| Compound | Space group | Functional | Predicted band gap [eV] |
|---|---|---|---|
| indium sulfide bromide (InSBr) | R3m | ML-G0W0 with spin-orbit coupling | 3.28 |
| Cr₂Na₃Se₆Ti | C2/m | ML-DD-RSH-CAM with spin-orbit coupling | 1.57 |